Predictions of a model fitted to DFT for known or invented materials (not first-principles results):

ML-r2SCAN gives amorphous silicon yttrium oxynitride (Y/(Si+Y) = 0.27, N/(N+O) = 0.07) (remark: a learned potential made the glass) an estimated gap with tail states of 4.14 eV. ML-r2SCAN predicts that amorphous aluminum titanium scandium oxynitride (Ti/(Al+Ti+Sc) = 0.07, Sc/(Al+Ti+Sc) = 0.04, N/(N+O) = 0.39) (remark: a learned potential made the glass) has an estimated gap with tail states of 2.37 eV. ML-HSE06 gives amorphous silicon scandium titanium oxynitride (Sc/(Si+Sc+Ti) = 0.22, Ti/(Si+Sc+Ti) = 0.1, N/(N+O) = 0.29) (remark: a learned potential made the glass) an estimated gap with tail states of 3.50 eV. ML-HSE06 predicts that amorphous Ge0.15As0.52Se0.03S0.3 (remark: a learned potential made the glass) has an estimated gap without tail states of 2.00 eV.